Values estimated by a neural network for materials that may not exist.

At the ML-r2SCAN+rVV10 level, P63/mmc AuSn(0001) on R-3m B6As(10-11) (remark: this method failed a lab check) shows a work of separation of 2.2 J m-2.
At the ML-DD-r2SCANH with spin-orbit coupling level, Cd1 Rb2 S4 Sn1 in I4̄, tetragonal shows an estimated E_gap of 3.9 eV.
According to ML-r²SCAN, Dy4 Zr5 in P6₃/mcm, hexagonal has a plasma frequency ωp of 2.4 eV.
According to ML-r²SCAN, a (210) slab of Fe1 Si2 V5 in P4̄m2, tetragonal has a r2SCAN-calculated adsorption energy E_ads for H₂O of -1.0 eV.
At the ML-HSE06 level, Hg1 Se5 Sr4 in P3m1, trigonal shows a high-frequency dielectric constant ε∞ of 5.2.
According to ML-r2SCAN+rVV10 with HSE06 band edges, monolayer GaTe on Zn(0001) (remark: this method failed a lab check) has a Schottky barrier Φn of 0.6 eV.
According to ML-r2SCAN+rVV10, amorphous Si67Al22C11 oxynitride with 52% N (remark: a learned potential made the glass) has a ΔE_form of -1.9 eV per atom.
At the ML-r2SCAN+rVV10 level, non-crystalline B–N–O (64 at.% B, 8 at.% N and 28 at.% O, 2.201 g/cc) (remark: a learned potential made the glass) shows a modulus of elasticity of 184 GPa.
According to ML-r2SCAN+rVV10, HfS₂(0001) with a CuAl(001) overlayer (remark: this method failed a lab check) has a work of separation of 0.9 J m-2.
According to ML-r²SCAN, Ag2 Ni1 in P6₃/mmc, hexagonal has a modulus of rigidity of 39 GPa.
At the ML-RPBE level, a (101̄) slab of Cu1 Fe1 Mn1 Te3 in P2₁/m, monoclinic shows a ΔE_ads(HCOO) at the RPBE level of -0.2 eV.
At the ML-r²SCAN level, Ba3 N6 V1 Zr2 in P4/nmm, tetragonal shows a modulus of rigidity of 41 GPa.
At the ML-r²SCAN level, the (100) surface of RbAu3 in I-4m2 shows a WF of 3.2 eV.
According to ML-r2SCAN+rVV10 with HSE06 band edges, MgGeP₂(101) grown on ScAlN₂(110) [wurtzite (10-10)] has a valence band lineup (film measured from the substrate) of 1.3 eV.
According to ML-r²SCAN, Al2 Cd2 O18 S6 Zn1 in R3̄c, rhombohedral has an electron effective mass of 1.2 m0.
According to ML-HSE06, Sr2ZrVAu3 in P6222 has an estimated E_gap of 0.0 eV.
At the ML-r²SCAN level, non-crystalline As–Se–S (8 at.% As, 36 at.% Se and 56 at.% S) (remark: a learned potential made the glass) shows a low-frequency dielectric constant of 6.2.
According to ML-r²SCAN, Ge2 Ni1 Ru3 Y3 in P6̄2m, hexagonal has a room-temperature resistivity of 52 uOhm cm.
At the ML-r2SCAN+rVV10 level, Ag2 Sb1 Se2 in Pm, monoclinic shows an estimated E_gap of 0.0 eV.
At the ML-r²SCAN level, C1 La2 Pd6 in Fm3̄m, cubic shows a modulus of rigidity of 25 GPa.
At the ML-r²SCAN level, Ir2 La8 Rh1 Ru1 in P2/m, monoclinic shows an estimated E_gap of 0.0 eV.
At the ML-r2SCAN+rVV10 level, I4/mmm In(001) on I-42d CuGaSe2(110) (remark: this method failed a lab check) shows a work of separation of 0.6 J m-2.
According to ML-r2SCAN+rVV10, non-crystalline Y-Si-O-N (cation ratio Y:Si = 67:33, N/(N+O) = 0.42) (remark: a learned potential made the glass) has a modulus of elasticity of 118 GPa.
At the ML-r2SCAN+rVV10 level, non-crystalline ZrHfBiOx (Zr:Hf:Bi = 48:26:26) (remark: a learned potential made the glass) shows a mass per unit volume of 7.4 g/cm^3.
At the ML-r2SCAN with HSE06 band edges level, nitrogen replacing sulfur (N_S) in ordered AgAlTe₀.₅S₁.₅ in C2, monoclinic (remark: further charges may be stable) shows an acceptor ionization energy (0/-1) of 0.5 eV.
According to ML-HSE06, Ba4 O9 Ta2 in P3̄c1, trigonal has a high-frequency dielectric constant ε∞ of 3.6.
According to ML-r²SCAN, the neutral aluminum vacancy (V_Al) in Al3 Mn5 in P6₃/mcm, hexagonal (Al-rich) has a formation energy of 2.3 eV.
At the ML-r²SCAN level, ScGaGe in Cmcm shows an estimated E_gap of 0.0 eV.
At the ML-RPBE level, a (010) slab of Pt7 Tm1 in Cmcm, orthorhombic shows a ΔE_ads(CO) at the RPBE level of -1.4 eV.
At the ML-r2SCAN+rVV10 with HSE06 band edges level, P-421c Pd4S(001) on Fm-3m RbF(100), fit 2 (remark: this method failed a lab check) shows a Schottky barrier Φn of 3.1 eV.
At the ML-r²SCAN level, La8 N7 in Fm3̄m, cubic shows a room-temperature resistivity of 75 uOhm cm.
According to ML-HSE06, Al4 O25 Si9 Sr1 in P3, trigonal has an estimated E_gap of 6.6 eV.